crystal & space group & system & functional & remark & result \\
\hline
GaBe₂AgS₄ & I4̄2m, no. 121 & - & ML-DFT-r2SCAN & - & modulus of rigidity 39.0 GPa \\
In0.1875Al0.8125As0.0625Sb0.9375/In0.25Al0.75As0.3125Sb0.6875 on GaSb(001) & - & - & ML-HSE06 + SOC & this method failed a lab check & electron barrier from In$_{0.1875}$Al$_{0.8125}$As$_{0.0625}$Sb$_{0.9375}$ into In$_{0.25}$Al$_{0.75}$As$_{0.3125}$Sb$_{0.6875}$ -0.10 eV \\
Nb$_2$Ru$_3$Zn & P$\bar{3}$m1, trigonal & (11$\bar{2}$0) facet & ML-RPBE & - & RPBE adsorption energy of N -1.15 eV \\
La$_2$Pb$_5$In$_3$ & Cmmm, orthorhombic & (010) facet & an ML model of the study of adsorption in HSE06+D4 (starting from r²SCAN's structures) & - & adsorption energy ΔE_O calculated with HSE06+D4 0.27 eV \\
Hf$_3$W$_{13}$ & R$\bar{3}$m, rhombohedral & (10$\bar{1}$7) facet & ML-DFT-r2SCAN & - & surface formation energy 3.42 J m-2 \\
P42/mnm MgF2(110) on Cmcm TlI(111) & - & - & ML-r²SCAN+rVV10 with HSE06 band edges & - & hole barrier from MgF$_2$ into TlI -5.43 eV \\
TiW2O6 & Fdd2 & - & ML-r²SCAN+U & - & modulus of rigidity 110 GPa \\
GdNpO$_4$ & P4/mmm, tetragonal & neutral oxygen vacancy ($\mathrm{V_{O}}$), O-rich conditions & ML-DFT-r2SCAN & - & energy of formation 3.84 eV \\